Estimates from a network trained on simulations for real and hypothetical materials:

ML-r²SCAN gives the Mo₃Ge/GaN(0001̄) metal-semiconductor junction a specific interfacial energy of 1.75 J/m².

ML-r²SCAN gives the NbAl₃/H-terminated diamond(110) metal-semiconductor junction a specific interfacial energy of 0.95 J/m².

ML-r²SCAN predicts that the Pt₃In/β-Ga₂O₃(001) metal-semiconductor junction has a specific interfacial energy of 1.46 J/m².

ML-r²SCAN gives the Rh/ZnTe(001) metal-semiconductor junction a specific interfacial energy of 0.86 J/m².

ML-r²SCAN gives the NiSi₂/N-terminated diamond(100) metal-semiconductor junction a specific interfacial energy of 2.77 J/m².

ML-r²SCAN predicts that the NbB₂/ZnS(110) metal-semiconductor junction has a specific interfacial energy of 0.99 J/m².

ML-r²SCAN gives the TiB/CdZnTe₂(001) metal-semiconductor junction a specific interfacial energy of 1.29 J/m².

ML-r²SCAN predicts that the NiP/GaAs(100) metal-semiconductor junction has a specific interfacial energy of 1.19 J/m².

ML-r²SCAN gives the LaS/SiGe(100) metal-semiconductor junction a specific interfacial energy of 0.73 J/m².

ML-r²SCAN predicts that the NbPd₃/Ge(110) metal-semiconductor junction has a specific interfacial energy of 0.31 J/m².

ML-r²SCAN gives the Cr₃Ga/Ga₂AsP(110) metal-semiconductor junction a specific interfacial energy of 1.62 J/m².

ML-r²SCAN predicts that La on GaN(0001) has a specific interfacial energy of -0.92 J/m².

ML-r²SCAN predicts that the LaC₂/6H-SiC(0001̄) metal-semiconductor junction has a specific interfacial energy of 1.80 J/m².

ML-r²SCAN gives the Nb₃Te/Ga₂AsP(110) metal-semiconductor junction a specific interfacial energy of 0.49 J/m².

ML-r²SCAN gives the VN/Ge(111) metal-semiconductor junction a specific interfacial energy of 0.93 J/m².

ML-r²SCAN predicts that Ir2Si on GaP(001) has a specific interfacial energy of 0.80 J/m².

ML-r²SCAN gives YB2 on Si(111), with segregated Al a specific interfacial energy of 0.71 J/m².

ML-r²SCAN predicts that the Ti₂Pd/β-Ga₂O₃(100) metal-semiconductor junction has a specific interfacial energy of -2.91 J/m².

ML-r²SCAN gives the LaSi₂/CdSe(101̄0) metal-semiconductor junction a specific interfacial energy of -1.07 J/m².

ML-r²SCAN predicts that the W/Ge(110) metal-semiconductor junction has a specific interfacial energy of 1.83 J/m².

ML-r²SCAN gives the Rh₂Sn/AlN(0001) metal-semiconductor junction a specific interfacial energy of 2.19 J/m².

ML-r²SCAN gives HfPt3 on InAlP2(001) a specific interfacial energy of 0.98 J/m².

ML-r²SCAN predicts that the Ti₂Cu₃/Si(111) metal-semiconductor junction has a specific interfacial energy of -0.36 J/m².

ML-r²SCAN predicts that Sc3CoC4 on AlN(10-10) has a specific interfacial energy of 1.80 J/m².